ML-r2SCAN+rVV10 shifted to the HSE06 gap predicts that Rb<sub>2</sub>CaCd<sub>2</sub>S<sub>4</sub> (space group #12) has an onset of direct absorption at 10 per μm of 4.02 eV.
ML-r2SCAN shifted to the HSE06 gap predicts that MgZnCdHg<sub>2</sub>S<sub>5</sub> (space group #2) has an onset of direct absorption at 10 per μm of 3.11 eV.